Machine-learning estimates for possibly hypothetical materials (not simulated directly):

Within ML-r²SCAN+rVV10, Li4CuZnGe2 in P-4m2 is found to have a ΔE_f of -0.34 eV per atom.
a-Te0.36Al0.31Hf0.21Zr0.12O1.85 was studied in ML-r²SCAN+rVV10 (remark: a learned potential made the glass), where its material density equals 5.71 g cm⁻³.
Within ML-r²SCAN+rVV10, rock-salt CdO(100) covered by cubic NaCl(100) (remark: this method failed a lab check) is found to have a separation work of 0.44 J/m^2.
Within ML-r²SCAN with HSE06 band edges, P on Si's site in MgSiSb2 in P4 (in the growth that favours it most) (remark: further charges may be stable) is found to have a defect formation energy at mid-gap of 1.42 eV.
Within ML-r²SCAN+rVV10 with HSE06 band edges, Re(0001) on SrO(001) (rock salt structure) is found to have an E_c − E_F at the interface of 2.03 eV.
The (001) surface plane of CrSiAsO in P4/nmm was studied in ML-r²SCAN, where its energy of hydrogen adsorption with the regularized-restored SCAN (r²SCAN) functional equals -0.20 eV.
Within ML-LDA, MgAu6Zn2 in P-3m1 is found to have a bulk modulus K of 151 GPa.
The (211) surface of Ca3SbO in Pm-3m was studied in ML-r²SCAN+rVV10, where its electron work function equals 2.94 eV.
The (10-11) surface plane of Mo3Te4 in R-3 was studied in ML-RPBE, where its energy of oxygen adsorption with the revised Perdew–Burke–Ernzerhof (RPBE) functional equals 0.84 eV.
Within ML-GGA-PBEsol, the (10-1) surface plane of TmAgW2O8 in C2/m is found to have a surface energy γ of 0.65 J/m^2.
A dilute Sc solute in Pd was studied in ML-r²SCAN, where its heat of solution ΔH_sol from the pure element equals -3.69 eV.
Within ML-r²SCAN, Sr2Ca2Zr2Te7Se in P-1 is found to have a high-frequency dielectric constant ε_∞ (r2SCAN) of 8.8.
Within ML-r²SCAN, the (112) surface plane of Nd2Fe2O3Se2 in I4/mmm is found to have a surface energy γ of 0.77 J/m^2.
Within ML-r²SCAN, Ca3NbVO8 in Cc is found to have a ΔE_f of -3.14 eV per atom.
Y3Ga7Pb3O21 in Cmc21 was studied in ML-r²SCAN, where its high-frequency dielectric constant ε_∞ (r2SCAN) equals 4.34.
BaLaNiSe3 in Cmcm was studied in ML-r²SCAN+rVV10, where its ΔE_f equals -1.79 eV per atom.